# Output of a DFT surrogate

Task: estimate the ML-r2SCAN+rVV10 result for amorphous Zr21.7Ti19.2O13.6N45.5 (remark: a learned potential made the glass).
Answer: formation energy -2.12 eV atom⁻¹

Q: What does ML-r2SCAN+rVV10 give for amorphous Ti78Zn15Al7 oxide (remark: a learned potential made the glass)?
A: The formation energy is -3.12 eV atom⁻¹.

Q: What does ML-r2SCAN+rVV10 give for amorphous Ta15.4Hf10.2Ge5.2O69.2 (remark: a learned potential made the glass)?
A: The formation energy is -3.02 eV atom⁻¹.

Task: estimate the ML-r2SCAN+rVV10 result for amorphous germanium-silicon-antimony-sulfur (30 at.% Ge, 24 at.% Si, 5 at.% Sb and 41 at.% S) (remark: a learned potential made the glass).
Answer: formation energy -0.25 eV atom⁻¹

Task: estimate the ML-r2SCAN+rVV10 result for amorphous germanium-antimony-tellurium-selenium (8 at.% Ge, 55 at.% Sb, 16 at.% Te and 21 at.% Se) (remark: a learned potential made the glass).
Answer: formation energy 0.01 eV atom⁻¹

Task: estimate the ML-r2SCAN+rVV10 result for amorphous yttrium-silicon-sulfur (22 at.% Y, 48 at.% Si and 30 at.% S) (remark: a learned potential made the glass).
Answer: formation energy -0.85 eV atom⁻¹

Task: estimate the ML-r2SCAN+rVV10 result for amorphous germanium-antimony-tellurium-selenium (13 at.% Ge, 13 at.% Sb, 12 at.% Te and 62 at.% Se) (remark: a learned potential made the glass).
Answer: formation energy -0.11 eV atom⁻¹

Q: What does ML-r2SCAN+rVV10 give for amorphous Si61P19Na13Ba7 oxide (remark: a learned potential made the glass)?
A: The formation energy is -2.83 eV atom⁻¹.

Task: estimate the ML-r2SCAN+rVV10 result for amorphous Al20.3La9.2Si8.8O61.8 (remark: a learned potential made the glass).
Answer: formation energy -3.32 eV atom⁻¹

Q: What does ML-DFT-r2SCAN give for amorphous iron-zirconium-boron (60 at.% Fe, 19 at.% Zr and 21 at.% B) (remark: a learned potential made the glass)?
A: The formation energy is -0.05 eV atom⁻¹.

Task: estimate the ML-r2SCAN+rVV10 result for amorphous Ni41Si34In25 oxide (remark: a learned potential made the glass).
Answer: formation energy -2.23 eV atom⁻¹

Q: What does ML-DFT-r2SCAN give for amorphous yttrium-niobium-zirconium-silicon (48 at.% Y, 18 at.% Nb, 10 at.% Zr and 24 at.% Si) (remark: a learned potential made the glass)?
A: The formation energy is -0.25 eV atom⁻¹.

Q: What does ML-DFT-r2SCAN give for amorphous Zr91Y9 (remark: a learned potential made the glass)?
A: The formation energy is 0.15 eV atom⁻¹.

Task: estimate the ML-r2SCAN+rVV10 result for amorphous tantalum-hydrogen (86 at.% Ta and 14 at.% H, 2.236 g/cc) (remark: a learned potential made the glass).
Answer: formation energy 0.24 eV atom⁻¹

Q: What does ML-r2SCAN+rVV10 give for amorphous Mg21Ti19.4O59.7 (remark: a learned potential made the glass)?
A: The formation energy is -3.17 eV atom⁻¹.

Q: What does ML-r2SCAN+rVV10 give for amorphous silicon-arsenic-tellurium-selenium (30 at.% Si, 5 at.% As, 48 at.% Te and 17 at.% Se) (remark: a learned potential made the glass)?
A: The formation energy is -0.07 eV atom⁻¹.

Q: What does ML-r2SCAN+rVV10 give for amorphous Ga29.6Al12.1O49.5N8.7 (remark: a learned potential made the glass)?
A: The formation energy is -2.10 eV atom⁻¹.

Q: What does ML-r2SCAN+rVV10 give for amorphous magnesium-tellurium-selenium (26 at.% Mg, 67 at.% Te and 7 at.% Se) (remark: a learned potential made the glass)?
A: The formation energy is -0.37 eV atom⁻¹.

Q: What does ML-r2SCAN+rVV10 give for amorphous In39Ba1.2O59.8 (remark: a learned potential made the glass)?
A: The formation energy is -1.80 eV atom⁻¹.

Q: What does ML-r2SCAN+rVV10 give for amorphous IGZO (In:Ga:Zn = 57:35:8) (remark: a learned potential made the glass)?
A: The formation energy is -1.84 eV atom⁻¹.

Q: What does ML-r2SCAN+rVV10 give for amorphous germanium-tellurium-selenium (34 at.% Ge, 19 at.% Te and 47 at.% Se) (remark: a learned potential made the glass)?
A: The formation energy is -0.11 eV atom⁻¹.

Q: What does ML-r2SCAN+rVV10 give for amorphous Lu36.7Sn2.8O60.6 (remark: a learned potential made the glass)?
A: The formation energy is -3.53 eV atom⁻¹.

Q: What does ML-DFT-r2SCAN give for amorphous calcium-titanium-magnesium-tungsten (60 at.% Ca, 27 at.% Ti, 7 at.% Mg and 6 at.% W) (remark: a learned potential made the glass)?
A: The formation energy is 0.24 eV atom⁻¹.

Q: What does ML-r2SCAN+rVV10 give for amorphous indium-silicon-arsenic-sulfur (9 at.% In, 15 at.% Si, 4 at.% As and 72 at.% S) (remark: a learned potential made the glass)?
A: The formation energy is -0.40 eV atom⁻¹.

Q: What does ML-r2SCAN+rVV10 give for amorphous Ta18.9La17.4O44.6N19.1 (remark: a learned potential made the glass)?
A: The formation energy is -2.87 eV atom⁻¹.

Task: estimate the ML-r2SCAN+rVV10 result for amorphous In56Cu33Ta11 at 1.844 g/cm³ (remark: a learned potential made the glass).
Answer: formation energy 0.22 eV atom⁻¹

Task: estimate the ML-DFT-r2SCAN result for amorphous iron-niobium-boron (59 at.% Fe, 17 at.% Nb and 24 at.% B) (remark: a learned potential made the glass).
Answer: formation energy -0.01 eV atom⁻¹

Q: What does ML-r2SCAN+rVV10 give for amorphous Al42Zn24Ti23La11 oxide (remark: a learned potential made the glass)?
A: The formation energy is -3.00 eV atom⁻¹.

Q: What does ML-r2SCAN+rVV10 give for amorphous La62Hf20Ba18 oxide (remark: a learned potential made the glass)?
A: The formation energy is -3.60 eV atom⁻¹.

Q: What does ML-r2SCAN+rVV10 give for amorphous Sb19Ge20As6Se55 (remark: a learned potential made the glass)?
A: The formation energy is -0.14 eV atom⁻¹.

Task: estimate the ML-DFT-r2SCAN result for amorphous zirconium-titanium-tantalum-tungsten (66 at.% Zr, 15 at.% Ti, 11 at.% Ta and 8 at.% W) (remark: a learned potential made the glass).
Answer: formation energy 0.18 eV atom⁻¹

Task: estimate the ML-r2SCAN+rVV10 result for amorphous SiC0.25 (2.525 g/cc) (remark: a learned potential made the glass).
Answer: formation energy 0.26 eV atom⁻¹